ML-r²SCAN+rVV10 with HSE06 band edges predicts that BAs (110) [F-43m] covered by C (0001) [P6_3/mmc] (remark: this method failed a lab check) has an electron Schottky barrier of 1.05 eV.